Rough figures, taken from calculations and perturbed at random.

Approximate r2SCAN meta-GGA predicts the lowest energy found relative to the nearest-neighbour configuration for defects 4.77 Å apart in charge state 0 for a vacancy–Ca defect pair (V<sub>O</sub>–Ca<sub>Hf</sub>) in monoclinic HfO<sub>2</sub> (P2<sub>1</sub>/c, #14) to be 0.89 eV.
Checked the approximate r2SCAN meta-GGA lowest energy found relative to the nearest-neighbour configuration for defects 3.88 Å apart in charge state -2 for a Sc–N defect pair (Sc<sub>Zr</sub>–N<sub>O</sub>) in monoclinic ZrO<sub>2</sub> and got -0.13 eV.
The lowest energy found relative to the nearest-neighbour configuration for defects 5.45 Å apart in charge state -2 obtained with approximate r2SCAN meta-GGA for a Mg–Mg defect pair (Mg<sub>Ga</sub>–Mg<sub>Ga</sub>) in GaP is -0.20 eV.
In the approximate r2SCAN meta-GGA description of a Nb–C defect pair (Nb<sub>Hf</sub>–C<sub>O</sub>) in m-HfO<sub>2</sub>, the lowest energy found relative to the nearest-neighbour configuration for defects 4.24 Å apart in charge state -1 is 1.2 eV.
Within the approximate r2SCAN meta-GGA approximation, the lowest energy found relative to the nearest-neighbour configuration for defects 4.36 Å apart in charge state -3 for Mg on Hf's site next to N on O's site in monoclinic HfO2 (P21/c) takes the value -0.4 eV.
In the approximate r2SCAN meta-GGA description of a Mg–Be defect pair (Mg<sub>In</sub>–Be<sub>In</sub>) in InP, the lowest energy found relative to the nearest-neighbour configuration for defects 5.91 Å apart in charge state -2 is about -0.2 eV.
In this work, the lowest energy found relative to the nearest-neighbour configuration for defects 4.09 Å apart in charge state -2 for N on O's site next to Sc on Hf's site in HfZrO4 (Pc, an ordered alloy) at the approximate r2SCAN meta-GGA level is about -0.14 eV.
Here the lowest energy found relative to the nearest-neighbour configuration for defects 5.87 Å apart in charge state +2 for Si on In's site next to Sn on In's site in CuAu-I ordered InGaAs2 (P-4m2, an ordered alloy) is given by approximate r2SCAN meta-GGA as about -0.28 eV.
Result for Te on As's site next to a vacancy of Ga in CuAu-I ordered InGaAs2 (P-4m2, an ordered alloy), approximate r2SCAN meta-GGA level, lowest energy found relative to the nearest-neighbour configuration for defects 4.84 Å apart in charge state -2: about 0.57 eV.
